Surrogate-model predictions

compound	space group	system	method	remark	result
4H-SiC	P63mc	Ag on Si's site next to Sc on Si's site	ML-predicted HSE	-	pair binding energy ((Ag$_\text{Si}$–Sc$_\text{Si}$)$^{4-}$ from Ag$_\text{Si}^{3-}$ + Sc$_\text{Si}^{1-}$, energy cost of separating the pair) -1.18 eV
monoclinic HfO$_{2}$	-	pair made of tin substituting for hafnium and the nitrogen interstitial	ML-predicted HSE	shallow levels aren't counted	(3−/5−) CTL above the VBM 5.12 eV